# Estimates from a network trained on simulations for known or invented materials

We ran ML-r2SCAN with HSE06 band edges on the H interstitial (H_i) in cesium tetrafluoroborate (CsBF4) (Pnma) (in the growth environment that most promotes this defect) (remark: further charges may be stable) and found that its formation energy ΔE_f with the Fermi level at the center of the bandgap is 1.53 eV.
We ran an ML model of the study of a defect (r2SCAN+rVV10, against HSE06's band edges) on interstitial Cd in ZrMo2O8 (P-31c) (remark: further charges may be stable) and found that its defect formation enthalpy at mid-gap E_F under the growth conditions most favourable to the defect is -0.56 eV.
We ran ML-r2SCAN with HSE06 band edges on Pt on Ge's site in Rb3AuGe4 (Pmmn) (in the growth that favours it most) (remark: further charges may be stable) and found that its formation energy ΔE_f with the Fermi level at the center of the bandgap is 1.21 eV.
We ran ML-r2SCAN with HSE06 band edges on interstitial H in Sc3GaO6 (R-3) (in the growth that favours it most) (remark: further charges may be stable) and found that its formation energy ΔE_f with the Fermi level at the center of the bandgap is 1.35 eV.
We ran ML-r2SCAN with HSE06 band edges on Co at the Mg position (Co_Mg) in magnesium beryllium selenide MgBe2Se3 (Cc) (in the growth environment that most promotes this defect) (remark: further charges may be stable) and found that its formation energy ΔE_f with the Fermi level at the center of the bandgap is 0.12 eV.
When the H interstitial (H_i) in β-indium sulfide (in the growth environment that most promotes this defect) is calculated with ML-r2SCAN with HSE06 band edges (remark: further charges may be stable), the formation energy ΔE_f with the Fermi level at the center of the bandgap is 0.27 eV.
When N at the Se position (N_Se) in sodium calcium protactinium selenide Na2Ca3PaSe6 (C2/m) is calculated with an ML model of the study of a defect (r2SCAN, against HSE06's band edges) (remark: further charges may be stable), the defect formation enthalpy at mid-gap E_F under the growth conditions most favourable to the defect is 1.61 eV.
When N on O's site in Ba2Ga6O11 (Pnnm) (in the growth that favours it most) is calculated with ML-r2SCAN with HSE06 band edges (remark: further charges may be stable), the formation energy ΔE_f with the Fermi level at the center of the bandgap is 2.17 eV.
We ran ML-r2SCAN+rVV10 with HSE06 band edges on Se at the Br position (Se_Br) in praseodymium oxybromide (PrOBr) (P4/nmm) (in the growth environment that most promotes this defect) (remark: further charges may be stable) and found that its formation energy ΔE_f with the Fermi level at the center of the bandgap is 0.22 eV.
We ran ML-r2SCAN+rVV10 with HSE06 band edges on C at the As position (C_As) in strontium indium arsenide Sr3InAs3 (Cmce) (in the growth environment that most promotes this defect) (remark: further charges may be stable) and found that its formation energy ΔE_f with the Fermi level at the center of the bandgap is 3.03 eV.
When Pb at the As position (Pb_As) in strontium copper arsenide SrCuAs (P6_3/mmc) (in the growth environment that most promotes this defect) is calculated with ML-r2SCAN with HSE06 band edges (remark: further charges may be stable), the formation energy ΔE_f with the Fermi level at the center of the bandgap is 0.43 eV.
When the B interstitial (B_i) in praseodymium orthotantalate (PrTaO4) (P2_1/c) is calculated with an ML model of the study of a defect (r2SCAN+rVV10, against HSE06's band edges) (remark: further charges may be stable), the defect formation enthalpy at mid-gap E_F under the growth conditions most favourable to the defect is -1.62 eV.
When In at the Si position (In_Si) in tribarium silicate (Ba3SiO5) (I4/mcm) (in the growth environment that most promotes this defect) is calculated with ML-r2SCAN with HSE06 band edges (remark: further charges may be stable), the formation energy ΔE_f with the Fermi level at the center of the bandgap is -0.28 eV.
When Ni at the In position (Ni_In) in indium phosphide (InP) (F-43m) is calculated with an ML model of the study of a defect (r2SCAN, against HSE06's band edges) (remark: further charges may be stable), the defect formation enthalpy at mid-gap E_F under the growth conditions most favourable to the defect is 1.89 eV.
When interstitial Mg (Mg_i) in strontium magnesium oxide SrMgO2 (Pna2_1) (in the growth environment that most promotes this defect) is calculated with ML-r2SCAN with HSE06 band edges (remark: further charges may be stable), the formation energy ΔE_f with the Fermi level at the center of the bandgap is -0.24 eV.
When a Cd antisite on the Te site (Cd_Te) in magnesium cadmium telluride MgCd2Te3 (Cc) (in the growth environment that most promotes this defect) is calculated with ML-r2SCAN+rVV10 with HSE06 band edges (remark: further charges may be stable), the formation energy ΔE_f with the Fermi level at the center of the bandgap is 2.33 eV.